Estimated by a model fitted to DFT

Task: estimate the ML-r2SCAN+rVV10 result for P-3m1 TiTe2(0001) on Pm-3m TbZn(100).
Answer: work of separation (WoS) 1.9 J/m2

Task: estimate the ML-r2SCAN+rVV10 result for Fm-3m Ag(110) on P3121 GeO2(10-11) (remark: this method failed a lab check: work of separation).
Answer: work of separation (WoS) 1.52 J/m2

Task: estimate the ML-r2SCAN+rVV10 result for Fd-3m ZnGa2O4(100) on I-42d CuAlTe2(001).
Answer: work of separation (WoS) 2.32 J/m2

Task: estimate the ML-r2SCAN+rVV10 result for P-421c Pd4Se(001) on P63/mmc Re(10-11).
Answer: work of separation (WoS) 5.11 J/m2

Q: What does ML-r2SCAN+rVV10 give for LaMg$_{3}$(110)/Au(110)?
A: The work of separation (WoS) is 3.34 J/m2.

Task: estimate the ML-r2SCAN+rVV10 result for BaNbO$_{3}$(110)/AlF$_{3}$(10-14) (remark: this method failed a lab check: work of separation).
Answer: work of separation (WoS) 1.52 J/m2

Q: What does ML-r2SCAN+rVV10 give for TmAu(111)/SnNb$_{2}$O$_{6}$(001) (remark: this method failed a lab check: work of separation)?
A: The work of separation (WoS) is 2.48 J/m2.

Task: estimate the ML-r2SCAN+rVV10 result for Fm-3m LaMg3(110) on Im-3m Na(110).
Answer: work of separation (WoS) 0.85 J/m2

Q: What does ML-r2SCAN+rVV10 give for Mo(110) on a LiGaO$_{2}$(100) substrate (remark: this method failed a lab check: a work of adhesion's change between two substrates)?
A: The interfacial cleavage energy is 2.64 J/m2.

Task: estimate the ML-r2SCAN+rVV10 result for Im-3m Mo(100) on P63/mmc Ti(10-10).
Answer: work of separation (WoS) 5.26 J/m2

Task: estimate the ML-r2SCAN+rVV10 result for V$_{3}$Si(100)/NiSb$_{2}$(101).
Answer: work of separation (WoS) 2.95 J/m2

Q: What does ML-r2SCAN+rVV10 give for MnGa(001)/Ba$_{2}$HfS$_{4}$(001) (remark: this method failed a lab check: work of separation)?
A: The work of separation (WoS) is 1.1 J/m2.

Q: What does ML-r2SCAN+rVV10 give for VN(100)/MnO(100) (remark: this method failed a lab check: work of separation)?
A: The work of separation (WoS) is 1.37 J/m2.

Q: What does ML-r2SCAN+rVV10 give for P-6m2 NbN(10-11) on Fm-3m Ir(111)?
A: The work of separation (WoS) is 4.8 J/m2.

Task: estimate the ML-r2SCAN+rVV10 result for CoB(110)/Zr$_{3}$Te(110).
Answer: work of separation (WoS) 5.22 J/m2

Q: What does ML-r2SCAN+rVV10 give for Fm-3m BaO(100) on Pnma CaTiO3(100)?
A: The work of separation (WoS) is 0.67 J/m2.